# Properties predicted by machine learning for materials that may not exist

[ML-r2SCAN+rVV10] Fm-3m Co2FeAl(110) on F-43m BeS(100) (remark: this method failed a lab check): W_sep = 1.5 J m-2
[ML-r2SCAN+rVV10] ruthenium(10-11) [P63/mmc]/rubidium hexachloroplatinate (100) [Fm-3m] (remark: this method failed a lab check): W_sep = 0.5 J m-2
[ML-r2SCAN+rVV10] HfSiS(001) [P4/nmm]/InGaP2(100) [P-4m2] [zincblende (110)] (remark: this method failed a lab check): W_sep = 0.3 J m-2
[ML-r2SCAN+rVV10] rubidium oxide (111) [Fm-3m]/gallium arsenide (111)A [F-43m], coincidence cell 2 (remark: this method failed a lab check): W_sep = 0.4 J m-2
[ML-r2SCAN+rVV10] platinum(100) [Fm-3m]/copper indium sulfide (101) [I-42d] (remark: this method failed a lab check): W_sep = 2.3 J m-2
[ML-r2SCAN+rVV10] niobium nitride (10-10) [P-6m2]/tin selenide (010) [Cmcm] (remark: this method failed a lab check): W_sep = 0.5 J m-2
[ML-r2SCAN+rVV10] magnesium orthogermanate (110) [Fd-3m]/palladium thiophosphate (0001) [P-3m1] (remark: this method failed a lab check): W_sep = 0.3 J m-2
[ML-r2SCAN+rVV10] LaGa2(10-12) [P6/mmm]/NbIr3(110) [Pm-3m], coincidence cell 3 (remark: this method failed a lab check): W_sep = 4.2 J m-2
[ML-r2SCAN+rVV10] TaRu(101) [P4/mmm]/gallium oxide (100) [C2/m] (remark: this method failed a lab check): W_sep = 2.0 J m-2
[ML-r2SCAN+rVV10] ZrNi3(10-11) [P63/mmc]/magnesium fluoride (110) [P42/mnm] (remark: this method failed a lab check): W_sep = 0.9 J m-2
[ML-r2SCAN+rVV10] LaMg3(100) [Fm-3m]/lead selenide (100) [Fm-3m] (remark: this method failed a lab check): W_sep = 1.5 J m-2
[ML-r2SCAN+rVV10] Fm-3m HgF2(110) on Pmc21 AlGaN2(100) [wurtzite (11-20)], fit 3 (remark: this method failed a lab check): W_sep = 2.6 J m-2
[ML-r2SCAN+rVV10] tungsten(110) [Im-3m]/pentatungsten trisilicide (101) [I4/mcm] (remark: this method failed a lab check): W_sep = 5.5 J m-2
[ML-r2SCAN+rVV10] chromium monoboride (010) [Cmcm]/copper(110) [Fm-3m], coincidence cell 4 (remark: this method failed a lab check): W_sep = 3.9 J m-2
[ML-r2SCAN+rVV10] CuAu3(100) [Pm-3m]/strontium molybdate (001) [I41/a] (remark: this method failed a lab check): W_sep = 0.7 J m-2
[ML-r2SCAN+rVV10] Ir4Si5(001) [P21/m]/trinickel silicide (110) [Pm-3m] (remark: this method failed a lab check): W_sep = 4.6 J m-2